Surrogate-model predictions

Compound & Symmetry & Case & Theory & Binding energy with the Fermi level at the host's own trapped hole's level [eV] \\
\hline
monoclinic HfO2 & P21/c & In substituting for Hf with P occupying one Hf site as its nearest neighbour & surrogate HSE06 & 0.49 \\